Task: estimate the ML-r2SCAN+rVV10 result for YNdAs (yttrium neodymium arsenide) in I4/mmm, No. 139.
Answer: shear modulus of elasticity 42.3 GPa

Q: What does ML-r2SCAN+rVV10 give for Li(110) on Al2O3(01−12) (corundum structure) (remark: this method failed a lab check)?
A: The work of separation (WoS) is 1.43 J/m2.